Properties predicted by machine learning.

Within ML-r2SCAN+rVV10, the PbBi₂S₄ bilayer (remark: this method failed a lab check) is found to have a reversible work of separation per unit interface area of 0.28 J m-2.